Cu₃Au (111) coating on SrO-terminated SrTiO₃ (001) (cubic perovskite type)
functional: ML-r²SCAN+rVV10
remark: this method failed a lab check
work of separation W_sep: 0.83 J/m2

Cu₃Au (111) coating on CaF₂ (110) (fluorite type)
functional: ML-r²SCAN+rVV10
remark: this method failed a lab check
work of separation W_sep: 0.49 J/m2

Li(110) on Si-ended La2SiO5(010) (X1 oxyorthosilicate structure)
functional: ML-r²SCAN+rVV10
remark: this method failed a lab check
work of separation W_sep: 0.96 J/m2

Cu (001) coating on Mo₅Si₃ (101) (W5Si3 type)
functional: ML-r²SCAN+rVV10
remark: this method failed a lab check
work of separation W_sep: 3.55 J/m2

Cr (110) coating on LiNbO₃ (112̄0) (lithium niobate type)
functional: ML-r²SCAN+rVV10
remark: this method failed a lab check
work of separation W_sep: 2.13 J/m2

Ir (111) coating on NbN (110) (rock salt type)
functional: ML-r²SCAN+rVV10
remark: this method failed a lab check
work of separation W_sep: 4.25 J/m2

Cu (111) coating on Mo₂B (101) (CuAl2 type)
functional: ML-r²SCAN+rVV10
remark: this method failed a lab check
work of separation W_sep: 3.77 J/m2

Cu₃Au (111) coating on B-terminated ScB₂ (112̄1) (aluminium diboride type)
functional: ML-r²SCAN+rVV10
remark: this method failed a lab check
work of separation W_sep: 3.27 J/m2

CuPd (110) coating on KCl (001) (rock salt type)
functional: ML-r²SCAN+rVV10
remark: this method failed a lab check
work of separation W_sep: 0.52 J/m2

Pd (001) coating on RhSi (110) (FeSi type)
functional: ML-r²SCAN+rVV10
remark: this method failed a lab check
work of separation W_sep: 3.86 J/m2

W (110) coating on TiB (210) (FeB type)
functional: ML-r²SCAN+rVV10
remark: this method failed a lab check
work of separation W_sep: 5.08 J/m2

TiN (001) coating on PdSi (011) (MnP type)
functional: ML-r²SCAN+rVV10
remark: this method failed a lab check
work of separation W_sep: 1.56 J/m2

Sr (111) coating on Mo-terminated MoB₂ (0001) (rhombohedral MoB₂ type)
functional: ML-r²SCAN+rVV10
remark: this method failed a lab check
work of separation W_sep: 2.11 J/m2

Os (0001) coating on KMgF₃ (110) (cubic perovskite type)
functional: ML-r²SCAN+rVV10
remark: this method failed a lab check
work of separation W_sep: 0.62 J/m2

Ag (111) coating on Ti-terminated TiB₂ (0001) (aluminium diboride type)
functional: ML-r²SCAN+rVV10
remark: this method failed a lab check
work of separation W_sep: 3.38 J/m2

TiN (001) coating on CaTiO₃ (001) (orthorhombic perovskite type)
functional: ML-r²SCAN+rVV10
remark: this method failed a lab check
work of separation W_sep: 1.40 J/m2